These calculated values have been blurred a little, so none is exact

approximate HSE06 run on 2H-WSe2, Cl on Se's site next to a vacancy of Se finished: thermodynamic charge transition level (+1/0) from the valence band = 0.58 eV
approximate HSE06 run on Hf0.5Zr0.5O2 in hafnia's polar orthorhombic form, with Hf and Zr in alternate (001) planes, O vacancy beside Al in place of one Hf atom finished: defect-pair binding energy for Al_Hf(0) + v_O(+2) → Al_Hf–v_O(+2) = 0.63 eV
approximate HSE06 run on zinc-blende InP, one Cd atom in place of a host In atom directly beside one N atom in place of a host P atom finished: binding energy with the Fermi level at the valence band's top = 0.33 eV
approximate HSE06 run on c-Si, nearest-neighbour pair of Zn occupying one Si site and Bi substituting for Si finished: pair binding energy for a Fermi level at the conduction band's bottom = 1.1 eV
approximate HSE06 run on polar orthorhombic HfO2, indium at a hafnium site finished: transition level above valence band (0/-1) = 0.47 eV
approximate HSE06 run on wurtzite AlN, 1NN complex of the B-on-Al substitution with Zr on the Al sublattice finished: binding energy (positive if they attract) (B_Al(+1) + Zr_Al(+1) → B_Al–Zr_Al(+2)) = -0.15 eV
approximate HSE06 run on A-La2O3, single Y atom replacing La directly beside substitutional Y on the La site (remark: a level of Y_La(-1) may be missing) finished: association energy for Y_La(-1) + Y_La(0) → Y_La–Y_La(-1) = 0.13 eV
approximate HSE06 run on germanium, In on the Ge site next to Si at a Ge site finished: E_B (neutral) = -0.46 eV
approximate r2SCAN run on Al2O3 (C2/m), Mg(i) with charge +2, θ-phase finished: migration barrier (along [0 1 0]) = 0.7 eV
approximate r2SCAN run on YOF, Sn atom at an interstitial site in the 0 charge state, rhombohedral (remark: The r2SCAN search in the smaller supercell gave a path whose top lies 0.5 eV above this path's highest saddle in that same cell; In r2SCAN another form that isn't compact lies up to 0.6 eV below the one that the barrier counts from; In r2SCAN the search met a form with two or more host atoms on other elements' sites, 2.4 eV under the path's top; The lowest form's or the saddle's largest moves, in the smaller cell and then in HSE06, add up to over 0.8 Å, so HSE06's value is less sure) finished: migration barrier (within the (0 0 1) plane) = 1.01 eV
approximate HSE06 run on wurtzite ZnO (P63mc), nearest-neighbor pair of a V_Zn vacancy and a S_O substitution (remark: S_O–v_Zn can rearrange into a lower defect) finished: ε(+1/0) measured down from the conduction band edge = 1.29 eV
approximate r2SCAN run on LiTaO3 (R3c), S atom at an interstitial site in charge state +2, rhombohedral finished: energy barrier for diffusion (excluding formation) (in all three dimensions) = 0.41 eV
approximate HSE06 run on rutile GeO2, nearest-neighbour pair of the F-on-O substitution and As occupying one Ge site finished: binding energy (positive if they attract) (between neutral defects) = 2.13 eV
approximate HSE06 run on rutile SnO2, nearest-neighbor pair of a missing Sn atom and F in place of one O atom (remark: F_O–v_Sn(+2) can rearrange into a lower defect; the host may rearrange around F_O–v_Sn(+2); a lower state of F_O–v_Sn(+2) may be missing; the host may rearrange around F_O–v_Sn(+1); F_O–v_Sn can rearrange into a lower defect) finished: transition level above valence band (+2/+1) = 0.74 eV
approximate HSE06 run on 4H-SiC (P63mc), Al on Si's site next to Si on C's site finished: depth of the +1/0 level below the CBM = 2.29 eV
approximate HSE06 run on WS2 (P63/mmc), C migration by the interstitial mechanism, bulk 2H, charge 0 finished: rate-limiting migration barrier (within the (0 0 1) plane) = 2.54 eV
approximate HSE06 run on zinc-blende GaAs, nearest-neighbour configuration of one Zn atom in place of a host Ga atom and Mg on the Ga sublattice (remark: Mg_Ga–Zn_Ga(-1) may not be converged) finished: binding energy associated with Mg_Ga(-1) + Zn_Ga(-1) + h⁺ → Mg_Ga–Zn_Ga(-1) = 0.18 eV
approximate HSE06 run on C (Fd-3m), Ar_i^0, diamond-cubic (remark: At the highest saddle the closed shell isn't the lowest electronic state) finished: migration barrier (in all three dimensions) = 3.12 eV
approximate HSE06 run on α-quartz SiO2, O vacancy paired with interstitial H (remark: v_O–H_i(+3) is lower with its parts further apart; v_O–H_i(+3) may not be converged) finished: equilibrium binding energy at the valence band's top = -1.62 eV
approximate HSE06 run on bixbyite Y2O3, complex of Al on the Y site and substitutional Si on the Y sublattice (remark: the host may rearrange around Al_Y–Si_Y(+3)) finished: pair binding energy (Al_Y(+1) + Si_Y(+2) → Al_Y–Si_Y(+3)) = 0.75 eV
approximate r2SCAN run on Ru (P63/mmc), interstitial B atom, hcp finished: migration barrier (along [0 0 1]) = 1.61 eV
approximate HSE06 run on InGaZnO4 (P2/m), Hf on In's site next to a vacancy of In, an ordered alloy (remark: Hf_In–v_In can rearrange into a lower defect) finished: complex binding energy for total charge -2 = 1.37 eV
approximate HSE06 run on zinc-blende SiGe (F-43m), extra, interstitial O atom beside the Ge vacancy, an ordered alloy (remark: the host may rearrange around v_Ge–O_i(-1); v_Ge–O_i can rearrange into a lower defect) finished: location of ε(0/-1) above the valence band edge = 0.55 eV
approximate HSE06 run on monoclinic ZrO2, nearest-neighbor pair of an extra, interstitial F atom and a Hf_Zr substitution (remark: Hf_Zr–F_i can rearrange into a lower defect; the host may rearrange around F_i(0); F_i can rearrange into a lower defect) finished: binding energy, neutral complex from neutral partners = -0.55 eV
approximate HSE06 run on bixbyite In2O3 (Ia-3), Ga_In substitution paired with N substituting for O finished: transition level above valence band (0/-1) = 2.16 eV
approximate HSE06 run on rhombohedral LaAlO3, Mg_Al-V_O pair finished: 0/-1 thermodynamic level (from VBM) = 3.42 eV
approximate HSE06 run on rock-salt MgO, B on Mg's site next to Ga on Mg's site finished: Fermi-level-dependent binding energy at the valence band's top = 0.04 eV
approximate HSE06 run on zinc-blende CdTe (F-43m), Ag in place of one Cd atom finished: energy of the 0/-1 transition above the valence band top = 0.46 eV